Compound	Symmetry	Method	Ionization energy [eV]
TaTiRhCu2O8(100) surface	C2, #5	ML-DFT-r2SCAN	5.72
CdCsIBr2(210) surface	P4/mmm, #123	ML-r²SCAN+rVV10	6.35